At the ML-HSE06 + spin-orbit coupling level, Hg0.4375Cd0.5625S/Hg0.125Zn0.25Cd0.3125Mg0.3125Se on InP(001) (remark: this method failed a lab check) shows a VBO (Hg0.4375Cd0.5625S − Hg0.125Zn0.25Cd0.3125Mg0.3125Se) of -0.14 eV.
According to ML-HSE06 + spin-orbit coupling, the Zn0.6875Cd0.3125Se/Zn0.5625Mg0.4375S0.0625Se0.6875Te0.25 heterojunction on GaAs(110) (remark: this method failed a lab check) has a VBO (Zn0.6875Cd0.3125Se − Zn0.5625Mg0.4375S0.0625Se0.6875Te0.25) of -0.13 eV.
According to ML-HSE06 + spin-orbit coupling, the In0.25Ga0.75P/Al0.3125Ga0.6875P heterojunction on GaAs(110) (remark: this method failed a lab check) has a VBO (In0.25Ga0.75P − Al0.3125Ga0.6875P) of 0.10 eV.
According to ML-HSE06 + spin-orbit coupling, the Zn0.5625Cd0.4375Se/MgS0.75Te0.25 heterojunction on ZnTe(001) (remark: this method failed a lab check) has a VBO (Zn0.5625Cd0.4375Se − MgS0.75Te0.25) of 0.35 eV.